ML-PBE0 gives PbClF₅ [P1̄] (remark: without LO-TO splitting) a highest zone-center phonon frequency of 687 cm⁻¹.
ML-r²SCAN predicts that KBa₂ReN₄ [P2₁] has a mean lattice thermal conductivity with one isotope of each element at 300 K by the Boltzmann equation in r2SCAN of 1.22 W/(m K).
ML-r2SCAN+rVV10 predicts that a Ti₆PtSn(211) slab [Pm3̄] has a work function of 3.83 eV.
an ML model of the study of a defect (r2SCAN+rVV10, against HSE06's band edges) predicts that Sb on S's site in Sr20As5Au5S6O4 [P-1] (remark: further charges may be stable) has a defect's formation energy in mid-gap, under the growth that favours it of 0.64 eV.
ML-r²SCAN gives a-Ti-In-O-N (cation ratio Ti:In = 64:36, N/(N+O) = 0.59) (remark: a learned potential made the glass) a static dielectric constant of 31.1.
ML-r²SCAN predicts that Ho3ZnAs [Pnma] has a formation energy of -0.88 eV per atom.
ML-HSE06+SOC gives Mg₂HgAs₂ [Ibca] a mean electron effective mass of 0.129 electron masses.
ML-r2SCAN+rVV10 with HSE06 band edges gives R-3m Ba3V2O8(0001) on P42/mnm SnO2(110) a valence offset (film less substrate) of 2.29 eV.
ML-r²SCAN predicts that a Na₂CuPO₄(101) slab [Pmn2₁] has a surface energy of 0.43 J/m².
ML-r²SCAN predicts that TiIr₃/Ga₂AsP(001) has an interface energy of 0.66 J/m².
ML-r²SCAN predicts that Y3As2Se [P-3m1] has a shear modulus of 55 GPa.
ML-r2SCAN+rVV10 gives a-Ge–As–Se (34 at.% Ge, 11 at.% As and 55 at.% Se) (remark: a learned potential made the glass) a formation energy of -0.14 eV/atom.